Surrogate-model predictions

| compound | symmetry | system | theory | remark | result |
|---|---|---|---|---|---|
| wurtzite GaN | P63mc | nearest-neighbor pair of a Cu interstitial and substitutional Fe on the Ga sublattice | ML-predicted HSE06 | shallow levels aren't counted | distance of the +1/0 level below the conduction band 1.32 eV |
| monoclinic HfO2 | - | Fe on Hf's site next to Si on Hf's site | surrogate HSE06 | shallow levels aren't counted | -1/-2 level below the conduction band minimum 2.41 eV |
| β-Ga2O3 | - | nearest-neighbor pair of zinc replacing a gallium atom and a Nb_Ga substitution | ML-estimated HSE06 | shallow levels aren't counted | energy of the +2/+1 transition below the conduction band bottom 3.92 eV |
| germanium | - | interstitial Mn and the Ga-on-Ge substitution side by side | ML-predicted HSE06 | shallow levels aren't counted | depth of the +1/0 level below the CBM 0.2 eV |
| wurtzite AlN | - | complex of La substituting for Al and Se at a N site | ML-HSE06 | shallow levels aren't counted | +3/+1 level below the conduction band minimum 5.23 eV |
| fluorite CeO2 | - | In_Ce substitution paired with zinc replacing a cerium atom | ML-estimated HSE06 | shallow levels aren't counted | energy of the 0/-1 transition below the conduction band bottom 2.59 eV |
| Si | - | single vacancy complexed with vanadium in an interstitial position | ML-estimated HSE06 | shallow levels aren't counted | charge-state transition level (+/0) under the CBM 0.79 eV |
| rhombohedral LaAlO3 | - | Se substituting for O directly beside a single Ge atom replacing Al | ML-predicted HSE06 | shallow levels aren't counted | transition level below conduction band (0/-1) 0.08 eV |